| compound | method | remark | electron barrier [eV] |
|---|---|---|---|
| monolayer GaSe on NiSi2(111) | ML-r²SCAN+rVV10 with HSE06 band edges | this method failed a lab check | 1.20 |
| NbSe2 contact to 1L Sb2Te3 | ML-r²SCAN+rVV10 with HSE06 band edges | this method failed a lab check | 0.55 |
| NbS2 contact to 1L MoSe2 | ML-r²SCAN+rVV10 with HSE06 band edges | this method failed a lab check | 1.76 |
| In(001) contact to 1L SnS | ML-r²SCAN+rVV10 with HSE06 band edges | this method failed a lab check | 0.81 |